Surrogate-model predictions

cubic mercuric fluoride (111) on top of rhombohedral copper indium oxide (011̄2); surrogate r2SCAN+rVV10; ideal work of separation (W_sep) 1.36 J m⁻²
hexagonal yttrium diboride (101̄0) on top of tetragonal bismuth oxyselenide (101); surrogate r2SCAN+rVV10 (remark: this method failed a lab check: work of separation); ideal work of separation (W_sep) 2.24 J m⁻²
P63/mmc Pm(0001) on I41/amd WB(112); surrogate r2SCAN+rVV10; ideal work of separation (W_sep) 3.49 J m⁻²
NaCl-type sodium iodide (100) on top of tetragonal Rb₂HgO₂(001); surrogate r2SCAN+rVV10; ideal work of separation (W_sep) 0.16 J m⁻²